* YScO3–SrZrO3 heterointerface, (001) orientation, at the in-plane lattice constant of BaSnO3: an ML model of a dielectric-dependent hybrid+SOC (remark: this method failed a lab check) hole barrier from the first layer into the second 0.62 eV
* β-Ga1.75In0.25O3–β-Al0.25In0.5Ga1.25O3 heterointerface, (001) orientation, at the in-plane lattice constant of β-Al2O3: an ML model of a dielectric-dependent hybrid+SOC (remark: this method failed a lab check) hole barrier from the first layer into the second -0.20 eV
* β-Ga1.25Al0.75O3–β-In0.25Al0.75GaO3 heterointerface, (001) orientation, at the in-plane lattice constant of β-Al0.5Ga1.5O3: an ML model of a dielectric-dependent hybrid+SOC (remark: this method failed a lab check) hole barrier from the first layer into the second -0.05 eV
* KSb0.75Nb0.25O3–KNbO3 heterointerface, (001) orientation, at the in-plane lattice constant of KNbO3: an ML model of a dielectric-dependent hybrid+SOC (remark: this method failed a lab check) hole barrier from the first layer into the second -0.40 eV
* SrSnO3–SrGe0.5Zr0.5O3 heterointerface, (001) orientation, at the in-plane lattice constant of La0.5Bi0.5ScO3: an ML model of a dielectric-dependent hybrid+SOC (remark: this method failed a lab check) hole barrier from the first layer into the second -0.32 eV
* β-Al1.5In0.25Ga0.25O3–β-Al1.25In0.25Ga0.5O3 heterointerface, (001) orientation, at the in-plane lattice constant of β-Al1.25In0.25Ga0.5O3: an ML model of a dielectric-dependent hybrid+SOC (remark: this method failed a lab check) hole barrier from the first layer into the second -0.08 eV
* Ca0.5Ba0.5HfO3–BaZrO3 heterointerface, (001) orientation, at the in-plane lattice constant of SrTiO3: an ML model of a dielectric-dependent hybrid+SOC (remark: this method failed a lab check) hole barrier from the first layer into the second -0.05 eV
* β-Al0.75In0.25GaO3/β-Al0.5In0.5GaO3 on β-Al1.5In0.25Ga0.25O3(−201): an ML model of a dielectric-dependent hybrid+SOC (remark: this method failed a lab check) hole barrier from the first layer into the second -0.39 eV
* β-Al1.25Ga0.75O3/β-Al1.5In0.25Ga0.25O3 on β-Al0.25Ga1.75O3(−201): an ML model of a dielectric-dependent hybrid+SOC (remark: this method failed a lab check) hole barrier from the first layer into the second -0.12 eV
* β-Ga0.5Al1.5O3–β-Ga2O3 heterointerface, (001) orientation, at the in-plane lattice constant of β-Ga2O3: an ML model of a dielectric-dependent hybrid+SOC (remark: this method failed a lab check) hole barrier from the first layer into the second -0.26 eV
* β-AlIn0.25Ga0.75O3/β-Al1.25In0.5Ga0.25O3 on β-Ga2O3(−201): an ML model of a dielectric-dependent hybrid+SOC (remark: this method failed a lab check) hole barrier from the first layer into the second -0.17 eV
* NaSbO3/BiGaO3 on CaTi0.75Ge0.25O3(001): an ML model of a dielectric-dependent hybrid+SOC (remark: this method failed a lab check) hole barrier from the first layer into the second -1.99 eV
* PbTiO3–KNbO3 heterointerface, (001) orientation, at the in-plane lattice constant of BaZr0.75Sn0.25O3: an ML model of a dielectric-dependent hybrid+SOC (remark: this method failed a lab check) hole barrier from the first layer into the second 0.63 eV
* Pb0.5Sr0.5HfO3–PbHfO3 heterointerface, (001) orientation, at the in-plane lattice constant of SrTiO3: an ML model of a dielectric-dependent hybrid+SOC (remark: this method failed a lab check) hole barrier from the first layer into the second 0.14 eV
* KNbO3–SrHf0.25Zr0.75O3 heterointerface, (001) orientation, at the in-plane lattice constant of BaSn0.5Ge0.5O3: an ML model of a dielectric-dependent hybrid+SOC (remark: this method failed a lab check) hole barrier from the first layer into the second 0.56 eV
* La0.5Bi0.5Al0.75Sc0.25O3–LaScO3 heterointerface, (001) orientation, at the in-plane lattice constant of KTaO3: an ML model of a dielectric-dependent hybrid+SOC (remark: this method failed a lab check) hole barrier from the first layer into the second 0.28 eV
* AgNbO3/KTaO3 on LaScO3(001): an ML model of a dielectric-dependent hybrid+SOC (remark: this method failed a lab check) hole barrier from the first layer into the second 0.74 eV
* BiAl0.75Y0.25O3/KNbO3 on BaSnO3(001): an ML model of a dielectric-dependent hybrid+SOC (remark: this method failed a lab check) hole barrier from the first layer into the second 0.20 eV
* KNbO3/LaAlO3 on BaTiO3(001): an ML model of a dielectric-dependent hybrid+SOC (remark: this method failed a lab check) hole barrier from the first layer into the second 0.01 eV
* β-Al0.75In0.25GaO3/β-Al0.75In0.5Ga0.75O3 on β-Al0.75In0.25GaO3(010): an ML model of a dielectric-dependent hybrid+SOC (remark: this method failed a lab check) hole barrier from the first layer into the second -0.03 eV
* KTaO3–BaGe0.5Ti0.5O3 heterointerface, (001) orientation, at the in-plane lattice constant of La0.5Bi0.5Al0.25Sc0.75O3: an ML model of a dielectric-dependent hybrid+SOC (remark: this method failed a lab check) hole barrier from the first layer into the second -0.29 eV
* Na0.5K0.5SbO3–La0.5Y0.5Al0.25Sc0.75O3 heterointerface, (001) orientation, at the in-plane lattice constant of Ba0.5Sr0.5ZrO3: an ML model of a dielectric-dependent hybrid+SOC (remark: this method failed a lab check) hole barrier from the first layer into the second -0.24 eV
* PbZrO3–Pb0.5Sr0.5TiO3 heterointerface, (001) orientation, at the in-plane lattice constant of Ba0.5Sr0.5Zr0.25Sn0.75O3: an ML model of a dielectric-dependent hybrid+SOC (remark: this method failed a lab check) hole barrier from the first layer into the second -0.06 eV
* β-In0.5Al1.5O3–β-Ga0.5Al1.5O3 heterointerface, (010) orientation, at the in-plane lattice constant of β-Ga2O3: an ML model of a dielectric-dependent hybrid+SOC (remark: this method failed a lab check) hole barrier from the first layer into the second -0.12 eV